At the ML-RPBE level, the (001) NbFeIr surface [Imma, #74] shows a ΔE_C (RPBE) of 1.1 eV.
According to ML-RPBE, the (10-12) surface of Ca6GaSb2 [P-62m] has a ΔE_O (RPBE) of -2.7 eV.
According to ML-RPBE, the (01-12) NaAlO2 surface [R-3m, #166] has a ΔE_O (RPBE) of 3.0 eV.
At the ML model of the study of adsorption in HSE06 (starting from r2SCAN's structures) level, the (110) MgInO4 surface [P2/c, #13] shows a ΔE_H* (HSE06) of -2.3 eV.
At the ML-DFT (r2SCAN) level, the (001) MgGeSe surface [P4/nmm, #129] shows an adsorption energy E_ads of O at the r2SCAN level of 0.6 eV.
At the ML-DFT (r2SCAN) level, the (0001) surface of CoNbB4 [P6/mmm] shows an adsorption energy E_ads of O at the r2SCAN level of 0.2 eV.
According to ML-BEEF-vdW, on RPBE's structures, the (11-22) Rb12Ba8Pd3 surface [P6_3/mcm, #193] has an E_ads of CH3 (BEEF-vdW) of 0.5 eV.
According to an ML model of the study of adsorption in HSE06 (starting from r2SCAN+rVV10's structures), the (110) surface of Ag2SnTe3 [Cc] has a ΔE_S* (HSE06) of 0.6 eV.